Learned estimates of DFT results for materials that may not exist (not calculations):

Compound & Space group & Case & Method & Remark & Result \\
\hline
rhombohedral K₂PbMo₂S₈ (011̄2) & R3̄m, no. 166 & from the bulk band edges & ML-HSE06 & - & IP 6.2 eV \\
amorphous Si86Al14 oxide & - & - & ML-r²SCAN & a learned potential made the glass & estimated band gap including tail states 5.1 eV \\
hexagonal YInO₃ & P6₃cm, no. 185 & - & ML-r²SCAN+rVV10, without spin-orbit coupling, over all directions & - & conduction-band effective mass 0.4 m_e \\
GaAs0.25Sb0.75/GaAs0.8125Sb0.1875 on In0.375Al0.625As(001) & - & - & ML-HSE06+SOC & this method failed a lab check & barrier height for electrons going from GaAs₀.₂₅Sb₀.₇₅ to GaAs₀.₈₁₂₅Sb₀.₁₈₇₅ -0.4 eV \\
YGa₂ on SiGe(110) & - & - & ML-r²SCAN with HSE06 band edges & this method failed a lab check & n-SBH 0.6 eV \\
tetragonal Mg₃NbPd₁₂ (113) & P4/mmm, no. 123 & - & ML-r²SCAN & - & work function 4.6 eV \\
Rb6Sr3Y6Ta4S37 & R3 & (0001) surface & ML-r²SCAN+rVV10 & - & E_surf 0.2 J m-2 \\
tetragonal NiBeSe₂ & I4̄2d, no. 122 & - & ML-r²SCAN & - & ε(0) 11 \\